# Machine-learning estimates for possibly hypothetical materials

| Formula | Symmetry | Case | Theory | Remark | Result |
|---|---|---|---|---|---|
| NiSeSiO6 | P1 | - | ML-r²SCAN+U | - | estimated band gap 2.64 eV |
| Ca4Al8AsP7 | P-1 | temperature: 300 | ML-r²SCAN | - | isotopically pure average lattice thermal conductivity at 300 K (r2SCAN, BTE) 5.9 W m⁻¹ K⁻¹ |
| Sr3Er2O5Br2 | I4/mmm | - | ML-r²SCAN | - | CBM effective mass 0.44 m0 |
| ML HfS2 in contact with RuAl(110) | - | - | ML-r²SCAN+rVV10 | - | unrelaxed work of adhesion 1.61 J m-2 |
| MnSnSb2 | I-42d | neutral vacant Mn site, under manganese-rich conditions | ML-r²SCAN+rVV10 | - | defect formation enthalpy ΔH_f 1.40 eV |
| Ir13Rh13S4(01-1) surface | P-1 | - | ML-RPBE | - | RPBE-calculated adsorption energy E_ads for OOH 3.65 eV |
| PdPt2In4 | R-3m | - | ML-r²SCAN | - | bulk modulus 110 GPa |
| amorphous SiO2/HfO2 with a mixed-oxide dipole layer (50% La, 50% Ra) | - | - | ML-r²SCAN | a learned potential made the glass; this method failed a lab check; the HfO2 is largely crystalline | V_t shift -0.917 V |
| Au2P2S6 | R-3m | - | ML-r²SCAN | - | optical dielectric constant 6.33 |
| Sr4Mn4O11 | Cmmm | - | ML-r²SCAN+U and PBEsol+U | - | static ε_r 26.7 |
| SrPd6(111) surface | Pm-3m | - | ML-r²SCAN | - | work function φ 4.10 eV |
| crystalline NiOs–a-HfO2 interface | - | - | ML-r²SCAN | a learned potential made the glass; this method failed a lab check | Φ_m,eff 4.65 eV |